crystal  space group  functional  average electron effective mass [m_e]
Ca5SrSb4  C2/m, no. 12  ML-r2SCAN+rVV10  0.63